formula & symmetry & system & method & remark & defect formation energy with E_F halfway between the VBM and CBM [eV] \\
\hline
SiSe2 & P21/c, monoclinic & missing silicon atom (VSi), at the allowed chemical potentials that minimize its formation energy & ML-r²SCAN+rVV10 with HSE06 band edges & further charges may be stable & 1.62 \\